Approximate values from a learned model for materials that may not exist (not first-principles results)

| crystal | space group | theory | D_calc [g/cm3] |
|---|---|---|---|
| CaSiS | Pmn21 | ML-r²SCAN+rVV10 | 2.52 |